# A fitted model's guesses for materials that may not exist (not first-principles results)

ML-r2SCAN+rVV10 run on Y4ZnNiSb8 (space group P4mm) finished: single-crystal elastic constant C66 = 55.8 GPa